Machine-learning estimates, not calculations

surrogate r²SCAN+rVV10 run on P63/mmc Hf(10-10) on I4/mmm La2O2Te(102) (remark: this method failed a lab check: work of separation) finished: work of separation = 1.38 J/m²
surrogate r²SCAN+rVV10 run on YbHg(100) on top of LiBr(100) (remark: this method failed a lab check: work of separation) finished: work of separation = 0.52 J/m²
surrogate r²SCAN+rVV10 run on TaP(001) on top of RuB2(100) finished: work of separation = 4.63 J/m²
surrogate r²SCAN+rVV10 run on Sc3InN(110) on top of Ca(110) finished: work of separation = 1.38 J/m²